Machine-learning estimates, not calculations

crystal & symmetry & system & functional & remark & transition level above valence band (-2/-3) [eV] \\
\hline
HfZrO4 & Pc & Ca at a site normally held by Hf paired with a single W atom replacing Hf at nearest-neighbour distance, an ordered alloy & ML-predicted HSE06 & shallow levels aren't counted & 5.01 \\